Within ML-r2SCAN+rVV10, glassy Al-Si-Hf-O (cation ratio Al:Si:Hf = 38:32:30) (remark: a learned potential made the glass) is found to have a mass density ρm of 4.89 g/cm^3.
the Y3Si5–SiGe(110) interface was studied in ML-r2SCAN meta-GGA, where its interfacial energy γ equals 0.62 J/m2.
Within ML-r2SCAN meta-GGA, the CaY3Te4Se3 (010) surface (Amm2) is found to have a WF of 4.44 eV.
Within ML-r2SCAN meta-GGA, Ti5Nb6MoPd4 (Cmmm) is found to have an estimated band gap of 0.00 eV.
glassy Al-Lu-Si-La-O (cation ratio Al:Lu:Si:La = 46:20:20:14) was studied in ML-r2SCAN+rVV10 (remark: a learned potential made the glass), where its mass density ρm equals 4.81 g/cm^3.
Within ML-r2SCAN+rVV10, Mg2Al2Te5 in bilayer form (remark: this method failed a lab check) is found to have an interlayer separation energy of 0.227 J/m2.
Within ML-r2SCAN meta-GGA, Mg2Ga2In (P4/mbm) is found to have an incompressibility of 53 GPa.
P4/nmm SmSF(001) on R-3m Sb2Te2Se(0001) was studied in ML-r2SCAN+rVV10 (remark: this method failed a lab check), where its work of interfacial separation equals 0.29 J/m2.
BaZnSn2Se6 (C2/c) was studied in ML-r2SCAN+rVV10, where its electron effective mass equals 0.34 m_0.
the Zr3BiO (031) surface (Imm2) was studied in ML-DFT-LDA, where its WF equals 3.80 eV.
the La3GaSeS5 (101) surface (Pnma) (from the bulk band edges) was studied in ML-HSE06 hybrid DFT, where its valence band maximum below the vacuum level equals 5.98 eV.
Mg19MnAgPt5 (C2) was studied in ML-r2SCAN meta-GGA, where its formation energy per atom equals -0.44 eV atom⁻¹.
the GaAsSb (Sb fraction 0.5)–In0.25Al0.625Ga0.125Sb heterointerface on In0.5Ga0.5Sb(001) was studied in ML-HSE06 with spin–orbit coupling (remark: this method failed a lab check), where its valence band discontinuity ΔEv (positive if higher in GaAs0.5Sb0.5) equals 0.32 eV.
SrGa3Ge (P4/mmm) was studied in ML-r2SCAN meta-GGA, where its incompressibility equals 53 GPa.
Within ML-r2SCAN meta-GGA, a stack with a mixed oxide of tantalum (75%) and carbon (25%) between amorphous SiO2 and amorphous HfO2 (remark: a learned potential made the glass; this method failed a lab check; the HfO2 is largely crystalline) is found to have a threshold-voltage change (ΔVTH) of -0.316 V.
Within ML-HSE06 with spin–orbit coupling, the AlPSb (Sb fraction 0.5625)–In0.625Ga0.375As0.125P0.875 heterointerface on AlAs(001) (remark: this method failed a lab check) is found to have a valence band discontinuity ΔEv (positive if higher in AlP0.4375Sb0.5625) of 0.50 eV.
Within ML-r2SCAN meta-GGA, PtGdTaO6 (P42nm) (at a temperature of 300 K) is found to have an isotopically pure lattice thermal conductivity of 9.1 W m⁻¹ K⁻¹.
Li on Zn's site in ZnBeTe2 (Pmn21) (in the growth that favours it most) was studied in ML-r2SCAN+rVV10 with HSE06 band edges (remark: further charges may be stable), where its defect formation energy with EF halfway between the VBM and CBM equals -0.49 eV.
Within ML-r2SCAN meta-GGA, the (0001) surface of LiAlF6 (R-3) (from the bulk band edges) is found to have a valence band maximum below the vacuum level of 10.81 eV.
Within ML-HSE06 hybrid DFT, In3GaAl4As8 (P-6m2) is found to have a clamped-ion dielectric permittivity ε(∞) of 9.4.
Co2PdPt9 (P4/mmm) was studied in ML-r2SCAN meta-GGA, where its direction-averaged coefficient of linear thermal expansion (CLTE) at 300 K equals 9.9 ×10⁻⁶ K⁻¹.
BaSi on amorphous ZrO2 was studied in ML-r2SCAN meta-GGA (remark: a learned potential made the glass; this method failed a lab check), where its eWF equals 3.56 eV.
Within ML-r2SCAN with HSE06 band edges, the TaS2–GaAs(001) interface (remark: this method failed a lab check) is found to have an electron Schottky barrier of 0.77 eV.
Within ML-r2SCAN+rVV10, Cu3Sn(001) covered by Ni2Si(001) (remark: this method failed a lab check) is found to have a work of interfacial separation of 2.78 J/m2.